| formula | space group | functional | Drude plasma frequency [eV] |
|---|---|---|---|
| Hf3Co3Ni6As4Ru | P-1 | ML-r2SCAN meta-GGA | 1.88 |